ML-r2SCAN with HSE06 band edges predicts that a Sn atom occupying an In lattice site in triclinic ordered In0.25Ga1.75O3 (P-1) (remark: further charges may be stable) has a (+1/0) donor level above the valence band of 3.90 eV.